Machine-learning estimates, not calculations

compound, method, remark, work of separation [J/m²]
Pm-3m NiAl(110) on Imma Zn2SnO4(010) [spinel (110)], ML-predicted r²SCAN+rVV10, this method failed a lab check: work of separation, 2.52
Pnma NiSi(111) on Fm-3m Na2O(111), ML-predicted r²SCAN+rVV10, this method failed a lab check: work of separation, 1.08